Formula, Theory, Remark, ε(0)
amorphous Al62Si31Ba7 oxynitride with 40% N, ML-r2SCAN meta-GGA, a learned potential made the glass, 9